| Crystal | Theory | Remark | Effective gate work function φm,eff [eV] |
|---|---|---|---|
| interface between Fe₃Al and a-HfO₂ | ML-r²SCAN | a learned potential made the glass; this method failed a lab check | 3.8 |
| interface between Mn₃Lu and a-SiO₂ | ML-r²SCAN | a learned potential made the glass; this method failed a lab check | 3.5 |
| AuCr on amorphous Al2O3 with 4.5 O/nm² between them | ML-r²SCAN | a learned potential made the glass; this method failed a lab check | 5.3 |
| interface between TaMo and a-ZrO₂, with 4.5 interfacial O atoms per nm² | ML-r²SCAN | a learned potential made the glass; this method failed a lab check | 4.0 |
| AgTa on amorphous HfO2 | ML-r²SCAN | a learned potential made the glass; this method failed a lab check | 3.8 |
| interface between Pd₃Ni and a-HfO₂ | ML-r²SCAN | a learned potential made the glass; this method failed a lab check | 4.8 |
| InZr on amorphous Al2O3 with 7 O/nm² between them | ML-r²SCAN | a learned potential made the glass; this method failed a lab check | 4.3 |
| interface between crystalline Mo₃WN₄ and a-ZrO₂ | ML-r²SCAN | a learned potential made the glass; this method failed a lab check | 4.0 |
| interface between crystalline NiRu and a-HfSiO₄ | ML-r²SCAN | a learned potential made the glass; this method failed a lab check | 4.9 |
| interface between TaW and a-ZrO₂ | ML-r²SCAN | a learned potential made the glass; this method failed a lab check | 4.0 |
| interface between Rh₃Sr and a-ZrO₂ | ML-r²SCAN | a learned potential made the glass; this method failed a lab check | 3.7 |
| ZnAl on amorphous Al2O3 with 4.5 O/nm² between them | ML-r²SCAN | a learned potential made the glass; this method failed a lab check | 3.9 |